Please note that all values here are machine-learned estimates of the indicated method's results, not actual calculations or measurements. Some random noise has been added.

The entry for the (v(Cu)–La(Cu)) defect complex in cuprous oxide (Cu2O) (Pn-3m) records the ML-predicted HSE06 pair binding energy (neutral pair from neutral constituents, isolated defects minus complex) as about 3.03 eV.
For the complex binding energy (isolated defects minus complex) for neutral pair from neutral constituents of the complex formed by a substitutional vanadium atom and silver at an interstitial site in diamond-cubic Ge (Fd-3m, no. 227), ML-predicted HSE06 yields about 1.3 eV.
Using ML-predicted HSE06, we find that the total binding energy (neutral cluster relative to all its separate neutral parts, positive if bound) for the PB2V cluster in Si is about 3.1 eV.
The E_bind (isolated defects minus complex) for neutral pair from neutral constituents obtained with ML-predicted HSE06 for a cobalt interstitial defect complexed with a vanadium interstitial defect in rutile germanium dioxide (P42/mnm) is 0.3 eV.
The ML-predicted HSE06 data give the binding energy Eb (neutral pair from neutral constituents, energy cost of separating the pair) for the lithium–tantalum complex (Li_{Si}–Ta_{Ge}) in zincblende Si0.5Ge0.5 (an ordered alloy) as 2.5 eV.
[ML-predicted r2SCAN] The energy of segregation (dopant at the optimal interface site minus dopant in the semiconductor) for the Al_Si substitutional defect in the interfacial region of WP2/Si(111) (remark: an idealized interface) is about -1.3 eV.
For the Ru interstitial bound to a vacancy decorated with four Mg on adjacent substitutional sites in diamond-cubic Ge (Fd-3m, No. 227), the attachment energy (one extra neutral interstitial joining a neutral cluster, positive if bound) expected from ML-predicted HSE06 is about 2.4 eV.
With exchange and correlation described by ML-predicted HSE06, the association energy (neutral pair from neutral constituents, positive if bound) for a defect pair of interstitial S and C at the N position (S_i–C_N) in β-trisilicon tetranitride (P6_3/m) is 2.9 eV.
System: the Pt(111)/InTaO4(-111) boundary decorated with a sheet density of 3.5e14 B atoms per cm² (remark: not checked against measurements); functional: ML-predicted r2SCAN; work of separation (relaxed, with the impurity staying on whichever surface gives the lower energy): about 1.1 J/m².
For IrO2(110) coated with Au(001), with 8.8e14 atoms/cm² of P at the boundary (remark: not checked against measurements), we find the ML-predicted r2SCAN interfacial work of separation (both surfaces relaxed, impurity retained by the one that binds it more strongly) to be about 1.4 J/m².
The ML-predicted HSE06 data give the binding energy E<sub>b</sub> (positive = bound) for neutral pair from neutral constituents for a nearest-neighbor Ta<sub>Al</sub>–Te<sub>N</sub> pair in 2H-AlN as -0.55 eV.
Question: For a monovacancy with one N substituted in its first shell in diamond cubic silicon after capturing an extra Cr atom between lattice sites, what is the capture energy (drop in energy on adding one neutral interstitial to the neutral cluster) in ML-predicted HSE06? Answer: 2.8 eV.
